Estimated by a model fitted to DFT

At the ML-estimated HSE06 level, a Na_{i}-Zr_{Ga} pair in InGaZnO4 in P2/m (chemically ordered alloy) shows a binding energy (positive if they attract) (Zr_Ga(+1) + Na_i(+1) → Zr_Ga–Na_i(+2)) of -0.21 eV.